ML-r²SCAN+rVV10 gives the Pd(100)/1L GeSe contact a unrelaxed work of separation of 2.93 J/m².
ML-RPBE predicts that the (010) surface of Sc5HfTi2N8 (space group C2/m) has an adsorption energy of O by RPBE of -0.20 eV.
ML-r²SCAN+rVV10 predicts that RaLuAgS3 (space group C2/m) (remark: without LO-TO splitting) has a top optical phonon of 299 cm-1.
ML-HSE06+SOC predicts that Al0.3125Ga0.6875As/In0.5Ga0.5P on GaAs(001) (remark: this method failed a lab check) has an electron barrier from the first layer into the second of -0.08 eV.
ML-r²SCAN gives a (001)-oriented Np(P2S6)2 surface (space group I41/a, no. 88) an ionization energy of 6.49 eV.
an ML model of a dielectric-dependent hybrid+SOC predicts that Ba0.5Pb0.5TiO3/SrTi0.75Ge0.25O3 on SrTiO3(001) (remark: this method failed a lab check) has a hole barrier from the first layer into the second of 0.90 eV.
ML-r²SCAN gives a-Bi50Ge28Te22 (at.%) (remark: a learned potential made the glass) a static dielectric constant of 37.2.
ML-BEEF-vdW, on RPBE's structures predicts that a (112)-oriented AlNi2SnPd2Au4 surface (space group P4mm, no. 99) has an adsorption energy of H by BEEF-vdW of -0.25 eV.
ML-r²SCAN predicts that a (011)-oriented MnAu5Zn6 surface (space group Immm, no. 71) has a work function of 4.43 eV.
ML-r²SCAN gives NaHf2Mn6Sn2Pd27 (space group P-6m2, no. 187) a shear modulus of 54 GPa.
ML-r²SCAN+rVV10 predicts that Rb2SnAs2O6 (space group P-3m1) has a shear modulus of 32.2 GPa.
ML-r²SCAN+rVV10 predicts that RuAl(110) bonded to BaO-ended cubic perovskite-type BaZrO3(001) (remark: this method failed a lab check) has a work of separation of 0.87 J/m².
ML-r²SCAN+rVV10 with HSE06 band edges predicts that R3m GeTe(11-20) on I4/mmm Bi2O2Se(103), fit 3 has a valence offset (film less substrate) of 1.50 eV.
ML-PBEsol gives Y5Sb3 (space group P4/nmm) an energy of formation of -0.99 eV/atom.
ML-r²SCAN+rVV10 predicts that a-Ga56Sb25B19 (at.%) (remark: a learned potential made the glass) has a formation energy of 0.12 eV/atom.
ML-r²SCAN gives Co53Nb9B38 amorphous alloy (at.%) (remark: a learned potential made the glass) a density of 7.87 g/cm³.
ML-r²SCAN gives Ni4Sn4Ge3As (space group I4/mmm, no. 139) a bulk modulus of 103 GPa.
ML-r²SCAN gives the Si_Sc–Sc_Si double antisite in ScGeSi (space group Cmcm, no. 63) (charge: 0) an energy to exchange two nearby atoms of 2.85 eV.
ML-r²SCAN gives Sc2Ga4O9 (space group P-3c1, no. 165) (remark: without LO-TO splitting) a top optical phonon of 709 cm-1.
an ML model of a dielectric-dependent hybrid+SOC predicts that SrZr0.75Sn0.25O3/CaHf0.5Ti0.5O3 on BaSn0.5Ti0.5O3(001) (remark: this method failed a lab check) has a hole barrier from the first layer into the second of -0.39 eV.
ML-r²SCAN predicts that a-Al2O3 with a W3Ir metal gate (remark: a learned potential made the glass) has a unrelaxed work of separation of 2.52 J/m².
ML-r²SCAN+rVV10 predicts that orthorhombic SrSnO3(010) on NaCl-type LiH(100) (remark: this method failed a lab check) has a work of separation of 1.79 J/m².
ML-HSE06+SOC predicts that the interface of In0.0625Al0.625Ga0.3125As with AlP grown on InAs(001) (remark: this method failed a lab check) has a hole barrier from the first layer into the second of 0.37 eV.
ML-r²SCAN+rVV10 with HSE06 band edges gives O(P) in GeP (space group C2/m, no. 12) (in the growth limit that most favours this defect) (remark: further charges may be stable) a formation energy with Fermi level in mid gap of 2.03 eV.
ML-r²SCAN gives ScB2 (space group P6/mmm, no. 191) a phonon-limited resistivity at 300 K of 8.3 μΩ cm.
ML-HSE06 gives Au3PS4 (space group Pmn21, no. 31) a predicted band gap of 1.65 eV.
ML-r²SCAN predicts that GaHf31N32 (space group Pm-3m, no. 221) has a bulk modulus of 283 GPa.
ML-r²SCAN gives YCaAs (space group I4/mmm, no. 139) a bulk modulus of 58 GPa.
ML-r²SCAN gives BaCa2WO6 (space group P21/c, no. 14) a bulk modulus of 109 GPa.
ML-HSE06 predicts that Ca4SnS5O (space group I-42d, no. 122) has a predicted band gap of 3.60 eV.
ML-r²SCANh gives Ba4NbCu2Te2IrO18 (space group Fm-3m) an energy of formation of -1.85 eV/atom.
ML-r²SCAN+rVV10 gives Na3Ba2TaO6 (space group C2/m, no. 12) a bulk modulus of 78 GPa.